monoclinic As4CaGa2Sr2 (C2/m); ML-DFT-HSE06; ε_inf 10
Sb3Nb on amorphous HfO2; ML-DFT-r2SCAN (remark: a learned potential made the glass); rigid work of separation 0.3 J/m²
molybdenum(111)/hafnium disulfide monolayer junction; ML-r2SCAN+rVV10; unrelaxed W_sep 2.2 J/m²
In0.25Ga0.75As0.25Sb0.75/gallium arsenide heterojunction grown on AlAs0.125Sb0.875(001); ML-HSE06 + spin-orbit coupling (remark: this method failed a lab check); conduction-band offset (GaAs minus In0.25Ga0.75As0.25Sb0.75) -0.3 eV
hexagonal BaGeO6Te (P-6c2), point defect Co_Ge; ML-DFT-HSE06 (remark: further charges may be stable); trap level E_t − E_v (+/0) 0.3 eV
Ibam Ba2ZnSb2(010) on P42/mnm NiF2(101); ML-r2SCAN+rVV10 with HSE06 band edges; valence-band offset (Ba2ZnSb2 minus NiF2) 3.8 eV
melt-quenched amorphous SiSrMgOx (Si:Sr:Mg = 47:46:7); ML-DFT-r2SCAN (remark: a learned potential made the glass); estimated bandgap with tail states 4.2 eV
NiTi4(NbO4)6 (R-3); ML-r2SCAN+U and HSE06; low-frequency dielectric constant 43
melt-quenched amorphous La-Hf-O-N (cation ratio La:Hf = 60:40, N/(N+O) = 0.26); ML-DFT-r2SCAN (remark: a learned potential made the glass); ε(0) 25
monoclinic Bi3O9SbTi (P2_1); ML-DFT-r2SCAN; estimated energy band gap 3.1 eV
Cd(0001) on Sc2Si2O7(111) (thortveitite structure); ML-r2SCAN+rVV10 (remark: this method failed a lab check); W_sep 0.4 J/m²
monoclinic BiC4Co3O12 (C2); ML-r2SCAN+U; m_h* 8 m₀